Estimates for ideal, clean interfaces

I4/mmm Pt2Si(112) on Pm-3n W(110) | ML-estimated r2SCAN+rVV10 | work of separation 4.3 J/m²
film of ZrTe₅(010) (Cmcm) on InSe(0001) (R3m) | ML-estimated r2SCAN+rVV10 (remark: this method failed a lab check: work of separation) | work of separation 0.2 J/m²
film of TaP(101) (I4₁md) on MgO(100) (Fm-3m) | ML-estimated r2SCAN+rVV10 (remark: this method failed a lab check: work of separation) | work of separation 0.6 J/m²
film of Hf(10-11) (P6₃/mmc) on V(110) (Im-3m) | ML-estimated r2SCAN+rVV10 | work of separation 4.2 J/m²
P-6m2 WC(10-10) on F-43m CdSe(100) | ML-estimated r2SCAN+rVV10 (remark: this method failed a lab check: work of separation) | work of separation 1.2 J/m²
film of BaSe₃(100) (P-42₁m) on Bi₂Se₃(0001) (R-3m) | ML-estimated r2SCAN+rVV10 | work of separation 0.3 J/m²
P6/mmm CoSn(0001) on Cmcm ZrSi(010) | ML-estimated r2SCAN+rVV10 | work of separation 3.7 J/m²
film of Ti₂GaC(0001) (P6₃/mmc) on W₂C(010) (Pbcn) | ML-estimated r2SCAN+rVV10 | work of separation 5.2 J/m²